Surrogate-model predictions

HfO2 (Pca21), Lu on Hf's site next to interstitial F by ML-HSE -> pair binding energy (Lu_{Hf}⁻¹ + F_{i}⁺¹ ⇌ (Lu_{Hf}–F_{i})⁰, positive means attraction) 0.74 eV